Sc16MoAl47 in C2/m, monoclinic was studied in ML-r²SCAN, where its predicted E_gap equals 0.0 eV.

Mg2WO5 in Pm, monoclinic was studied in ML-r²SCAN, where its predicted E_gap equals 2.6 eV.

Within ML-r²SCAN, GeBPO5 in P2_1/c, monoclinic is found to have a predicted E_gap of 4.6 eV.

Within ML-r²SCAN, Sn2ZrRu3 in P4/mmm, tetragonal is found to have a predicted E_gap of 0.0 eV.

Tl5AlS4 in C2/m, monoclinic was studied in ML-r2SCAN+rVV10, where its predicted E_gap equals 0.8 eV.

La2Co4Ge3P in P4mm, tetragonal was studied in ML-r²SCAN, where its predicted E_gap equals 0.0 eV.

NiTe6Ge2 in P2_1, monoclinic was studied in ML-r²SCAN, where its predicted E_gap equals 0.0 eV.

YScCo6B4 in Pm, monoclinic was studied in ML-r²SCAN, where its predicted E_gap equals 0.0 eV.

LaN2Si2 in I4/mmm was studied in ML-r²SCAN, where its predicted E_gap equals 0.0 eV.

Zr8C3InS3 in R-3m, rhombohedral was studied in ML-r²SCAN, where its predicted E_gap equals 0.0 eV.

BaZn5 in P6/mmm, hexagonal was studied in ML-r²SCAN, where its predicted E_gap equals 0.0 eV.

Within ML-r2SCAN+rVV10, Si12Sn8Bi15 in R-3m, rhombohedral is found to have a predicted E_gap of 0.0 eV.

Within ML-r²SCAN, NaCuAl2S4 in Pc is found to have a predicted E_gap of 2.7 eV.

Within ML-r2SCAN+rVV10, high-temperature hexagonal barium aluminum oxide is found to have a predicted E_gap of 4.5 eV.

Ba3Zn6Ga8Si2As in Pmm2 was studied in ML-r²SCAN, where its predicted E_gap equals 0.0 eV.

Within ML-r²SCAN, Cu3Au4In in F-43m, cubic is found to have a predicted E_gap of 0.0 eV.